Estimates for ideal, clean interfaces

ML-r2SCAN+rVV10 predicts that P-3m1 CaZn2P2(0001) on Fm-3m HgF2(111) has a work of separation of 1.36 J/m².
ML-r2SCAN+rVV10 gives CuS(0001) (P6₃/mmc) grown on Nb₅N₆(0001) (P6₃/mcm) a work of separation of 2.67 J/m².
ML-r2SCAN+rVV10 gives Ir₂P(100) (Fm-3m) grown on ZrGe₂(010) (Cmcm) a work of separation of 5.66 J/m².
ML-r2SCAN+rVV10 predicts that SrSn₂As₂(0001) (R-3m) grown on CdSe(0001)B (P6₃mc) (remark: this method failed a lab check: work of separation) has a work of separation of 0.57 J/m².
ML-r2SCAN+rVV10 predicts that Fe(110) (Im-3m) grown on SrS₂(100) (I4/mcm) (remark: this method failed a lab check: work of separation) has a work of separation of 2.06 J/m².
ML-r2SCAN+rVV10 gives Ta₂N(10-10) (P-31m) grown on W₂C(010) (Pbcn) a work of separation of 7.15 J/m².
ML-r2SCAN+rVV10 predicts that ErAs(100) (Fm-3m) grown on BiOI(001) (P4/nmm) (remark: this method failed a lab check: work of separation) has a work of separation of 0.49 J/m².
ML-r2SCAN+rVV10 gives Al(111) (Fm-3m) grown on CsF(110) (Fm-3m) (remark: this method failed a lab check: work of separation) a work of separation of 0.64 J/m².